According to ML-r2SCAN meta-GGA, amorphous Si53Fe41Ti6 oxynitride with 25% N (remark: a learned potential made the glass) has a formation energy per atom (ΔE_f) of -2.21 eV atom⁻¹.
According to ML-r2SCAN+D3, amorphous As24Ge5Se64S7 (remark: a learned potential made the glass) has a formation energy per atom (ΔE_f) of -0.03 eV atom⁻¹.
According to ML-r2SCAN+D3, Se0.53As0.21Te0.19Si0.07 glass (remark: a learned potential made the glass) has a formation energy per atom (ΔE_f) of -0.06 eV atom⁻¹.
According to ML-r2SCAN+D3, Te0.48Al0.31Se0.18Sb0.03 glass (remark: a learned potential made the glass) has a formation energy per atom (ΔE_f) of -0.40 eV atom⁻¹.
At the ML-r2SCAN+D3 level, Se0.39Sb0.31Ge0.3 glass (remark: a learned potential made the glass) shows a formation energy per atom (ΔE_f) of -0.05 eV atom⁻¹.
At the ML-r2SCAN meta-GGA level, Y0.41Ti0.38Si0.21Ox glass (remark: a learned potential made the glass) shows a formation energy per atom (ΔE_f) of -3.31 eV atom⁻¹.
At the ML-r2SCAN+D3 level, Se0.61S0.39 glass (remark: a learned potential made the glass) shows a formation energy per atom (ΔE_f) of 0.08 eV atom⁻¹.
At the ML-r2SCAN+D3 level, amorphous GeSiAsS (atomic ratio Ge:Si:As:S = 16:54:16:14) (remark: a learned potential made the glass) shows a formation energy per atom (ΔE_f) of -0.23 eV atom⁻¹.
At the ML-r2SCAN meta-GGA level, titanium silicon aluminum oxynitride glass (Ti0.44Si0.42Al0.14O1.404N0.351) (remark: a learned potential made the glass) shows a formation energy per atom (ΔE_f) of -2.56 eV atom⁻¹.
At the ML-r2SCAN meta-GGA level, amorphous Si55Sr32La13 oxynitride with 37% N (remark: a learned potential made the glass) shows a formation energy per atom (ΔE_f) of -2.46 eV atom⁻¹.
According to ML-r2SCAN meta-GGA, Mg0.49Si0.39Ti0.12Ox glass (remark: a learned potential made the glass) has a formation energy per atom (ΔE_f) of -2.96 eV atom⁻¹.
According to ML-r2SCAN+D3, Se0.52Sb0.35As0.13 glass (remark: a learned potential made the glass) has a formation energy per atom (ΔE_f) of -0.12 eV atom⁻¹.
According to ML-r2SCAN+D3, S0.57Ge0.29Ga0.14 glass (remark: a learned potential made the glass) has a formation energy per atom (ΔE_f) of -0.38 eV atom⁻¹.
According to ML-r2SCAN+D3, Te0.71Si0.29 glass (remark: a learned potential made the glass) has a formation energy per atom (ΔE_f) of 0.02 eV atom⁻¹.
At the ML-r2SCAN+D3 level, amorphous Si32Sb9S47Se12 (remark: a learned potential made the glass) shows a formation energy per atom (ΔE_f) of -0.46 eV atom⁻¹.
At the ML-r2SCAN+D3 level, Se0.43S0.39As0.18 glass (remark: a learned potential made the glass) shows a formation energy per atom (ΔE_f) of 0.05 eV atom⁻¹.